compound, space group, theory, k-linear spin-splitting coefficient of the valence band [eV Å]
Se10H11CrNO2, P21/m, ML-r2SCAN + spin-orbit coupling, 0.000
orthorhombic AcI2F, Cmcm, ML-r2SCAN + spin-orbit coupling, 0.000
monoclinic Sr6SbP2N, P21/c, ML-r2SCAN + spin-orbit coupling, 0.000
rhombohedral TlDyS2, R-3m, ML-r2SCAN + spin-orbit coupling, 0.000
monoclinic Cd3PI2Cl, Pm, ML-r2SCAN + spin-orbit coupling, 0.135
tetragonal K2Rb5O2At3, I4/mmm, ML-r2SCAN + spin-orbit coupling, 0.000
rhombohedral Rb2K2ZnAs2, R-3m, ML-r2SCAN + spin-orbit coupling, 0.000
Li2Tl2Zn2PoS6, Cc, ML-r2SCAN + spin-orbit coupling, 0.165